Estimated by a model fitted to DFT

Calculations on the Ge_Ga-N_i pair in zinc-blende GaAs with ML-HSE06 (remark: shallow levels aren't counted) yield a ε(+1/0) − E_V of 0.21 eV.
Calculations on Na on Al's site next to Nb on Al's site in alpha-Al2O3 [R-3c] with surrogate HSE06 (remark: shallow levels aren't counted) yield a transition level above valence band (-2/-3) of 7.85 eV.
Calculations on an O atom at an interstitial site beside Sn in place of one W atom in bulk 2H-WS2 with ML-estimated HSE06 (remark: shallow levels aren't counted) yield a -1/-2 ionization level above the VBM of 0.63 eV.
Calculations on the Al_Ti-C_O complex in rutile TiO2 with ML-estimated HSE06 (remark: shallow levels aren't counted) yield a ε(+3/-3) above the valence band maximum of 2.77 eV.
Calculations on the 1NN complex of the K interstitial with the C_O substitutional defect in polar orthorhombic HfO2 with surrogate HSE06 (remark: shallow levels aren't counted) yield a +7/+5 ionization level above the VBM of 2.13 eV.
Calculations on the H_i-Mn_i complex in hexagonal GaN with ML-HSE06 (remark: shallow levels aren't counted) yield a ε(+4/+3) − E_V of 0.15 eV.
With estimated HSE06, we obtain for a single Hf interstitial adjacent to F at a site normally held by O in Hf0.5Zr0.5O2 in hafnia's polar orthorhombic form, with Hf and Zr in alternate (001) planes (remark: shallow levels aren't counted) a +4/+3 ionization level above the VBM of 3.6 eV.
Calculations on interstitial H next to interstitial Ni in zinc-blende SiGe (an ordered alloy) with surrogate HSE06 (remark: shallow levels aren't counted) yield a position of the +1/0 level above the VBM of 0.43 eV.
Calculations on Na substituting for Hf paired with a missing O atom in zircon-type HfSiO4 with surrogate HSE06 (remark: shallow levels aren't counted) yield a transition level above valence band (+1/-1) of 1.09 eV.
With estimated HSE06, we obtain for a Na_i interstitial beside Ta at a Ce site in ceria (CeO2) [Fm-3m] (remark: shallow levels aren't counted) a ε(+1/0) above the valence band maximum of 3.3 eV.
With ML-predicted HSE06, we obtain for a nearest-neighbor pair of a silicon interstitial and arsenic in place of one silicon atom in 4H-SiC (remark: shallow levels aren't counted) an energy of the +3/+2 transition above the valence band top of 1.36 eV.
Calculations on Cl on O's site next to Ga on O's site in cubic Sc2O3 [Ia-3] with estimated HSE06 (remark: shallow levels aren't counted) yield an energy of the 0/-1 transition above the valence band top of 4.44 eV.
Calculations on platinum at a carbon site beside beryllium replacing a carbon atom in diamond with ML-estimated HSE06 (remark: shallow levels aren't counted) yield a ε(+1/0) above the valence band maximum of 1.42 eV.
With ML-predicted HSE06, we obtain for the P_La-V_La complex in rhombohedral LaAlO3 [R-3c] (remark: shallow levels aren't counted) a transition level above valence band (+1/0) of 0.47 eV.
Calculations on the nearest-neighbour configuration of the Zn vacancy and Te occupying one O site in crystalline InGaZnO4, with Ga and Zn ordered in rows with estimated HSE06 (remark: shallow levels aren't counted) yield a ε(0/-2) above the valence band maximum of 2.41 eV.
With ML-estimated HSE06, we obtain for the Na_Si-Ni_i pair in orthorhombic Si2N2O (remark: shallow levels aren't counted) a (-1/-2) level measured from the valence band maximum of 3.12 eV.
Calculations on the nearest-neighbour configuration of Y on the B sublattice and one Mg atom in place of a host B atom in h-BN [P63/mmc] with ML-estimated HSE06 (remark: shallow levels aren't counted) yield a thermodynamic 0/-1 level above the valence band of 2.54 eV.
Calculations on B on Si's site next to interstitial vanadium (V, which isn't a vacancy) in diamond cubic Si [Fd-3m] with surrogate HSE (remark: shallow levels aren't counted) yield a transition level above valence band (+1/0) of 0.83 eV.
With estimated HSE06, we obtain for the Ca_Zr-Sn_Zr pair in ZrSiO4 [I41/amd] (remark: shallow levels aren't counted) a +1/0 thermodynamic level (from VBM) of 0.31 eV.
Calculations on the Zr_Ca-Cr_i pair in fluorite CaF2 with estimated HSE06 (remark: shallow levels aren't counted) yield a transition level above valence band (-1/-2) of 9.22 eV.
Calculations on the N interstitial and Li at a site normally held by Al on neighbouring sites in wurtzite AlN [P63mc] with ML-HSE06 (remark: shallow levels aren't counted) yield a ε(+2/+1) above the valence band maximum of 0.89 eV.
With ML-estimated HSE06, we obtain for a single N atom replacing O with a single C atom replacing Ga as its nearest neighbour in β-Ga2O3 [C2/m] (remark: shallow levels aren't counted) a transition level above valence band (+5/+4) of 0.6 eV.
Calculations on the Ba_Sn-Fe_i pair in α-SnO [P4/nmm] with surrogate HSE06 (remark: shallow levels aren't counted) yield a +2/+1 thermodynamic level (from VBM) of 0.51 eV.
With surrogate HSE06, we obtain for a single K atom replacing In and one Sc atom in place of a host In atom side by side in bixbyite In2O3 [Ia-3] (remark: shallow levels aren't counted) a +1/0 level relative to the VBM of 0.54 eV.